Machine-learning estimates, not calculations

Within ML-r²SCAN+rVV10, tetragonal MgH₂ (100) covered by cubic Ir₃Ge₇ (100) (remark: this method failed a lab check: work of separation) is found to have a work of interfacial separation of 1.17 J m⁻².

monoclinic TaSe₃ (001) covered by cubic BaMoO₃ (110) was studied in ML-r²SCAN+rVV10, where its work of interfacial separation equals 0.81 J m⁻².

cubic ScAl₃ (100) covered by rock-salt NdSb (100) was studied in ML-r²SCAN+rVV10, where its work of interfacial separation equals 1.32 J m⁻².

β′-TaRu (110) covered by orthorhombic BaAg₂ (112) was studied in ML-r²SCAN+rVV10, where its work of interfacial separation equals 2.32 J m⁻².

trigonal BaZnO₂ (101̄2) covered by orthorhombic BaMgF₄ (010) was studied in ML-r²SCAN+rVV10, where its work of interfacial separation equals 0.93 J m⁻².

Within ML-r²SCAN+rVV10, orthorhombic Ag₂BaSnS₄ (001) covered by cubic YN (100) is found to have a work of interfacial separation of 0.74 J m⁻².

fcc Co (111) covered by cubic LaS (100) was studied in ML-r²SCAN+rVV10, where its work of interfacial separation equals 1.89 J m⁻².

Within ML-r²SCAN+rVV10, P42/mnm MgH2(100) on P63mc MgTe(10-10) is found to have a work of interfacial separation of 0.39 J m⁻².

Within ML-r²SCAN+rVV10, rhombohedral La₂GeI₂ (0001) covered by tetragonal CoGa₃ (111) (remark: this method failed a lab check: work of separation) is found to have a work of interfacial separation of 0.37 J m⁻².

Within ML-r²SCAN+rVV10, orthorhombic KNbO₃ (010) covered by bcc Ra (100) (remark: this method failed a lab check: work of separation) is found to have a work of interfacial separation of 0.92 J m⁻².

Within ML-r²SCAN+rVV10, tetragonal ZnGa₂Se₄ (100) covered by tetragonal FePt (100) (remark: this method failed a lab check: work of separation) is found to have a work of interfacial separation of 1.37 J m⁻².

Within ML-r²SCAN+rVV10, Pm-3m TbHg(100) on P63/mmc Nb2AlC(0001) is found to have a work of interfacial separation of 3.32 J m⁻².

R-3m Bi2Te3(0001) on P63/mmc K3As(0001) was studied in ML-r²SCAN+rVV10, where its work of interfacial separation equals 0.44 J m⁻².

Within ML-r²SCAN+rVV10, Fd-3m YIr2(110) on P21/c TaON(100) (remark: this method failed a lab check: work of separation) is found to have a work of interfacial separation of 2.6 J m⁻².

Within ML-r²SCAN+rVV10, hexagonal Hf (0001) covered by rhombohedral PdCoO₂ (011̄5) is found to have a work of interfacial separation of 4.97 J m⁻².

Within ML-r²SCAN+rVV10, fcc Pd (110) covered by orthorhombic V₆Si₅ (011) is found to have a work of interfacial separation of 4.54 J m⁻².